Neural-network predictions for real and hypothetical materials (not calculations).

When Co2CuF6 (space group P-1, No. 2) (at 300 K) is calculated with ML-r²SCAN+U, the constant-volume volumetric heat capacity ρc_v is 3.1 MJ/(m³ K).

We ran ML-r²SCAN on strontium pyrotantalate (space group Cmcm, No. 63) (at 300 K) and found that its constant-volume volumetric heat capacity ρc_v is 2.4 MJ/(m³ K).

We ran ML-r²SCAN+U on PtScSbO6 (space group P-31c, No. 163) (at 300 K) and found that its constant-volume volumetric heat capacity ρc_v is 2.6 MJ/(m³ K).

We ran ML-r²SCAN+rVV10 on ZnScCsSe3 (space group Cmcm, No. 63) (at 300 K) and found that its constant-volume volumetric heat capacity ρc_v is 1.4 MJ/(m³ K).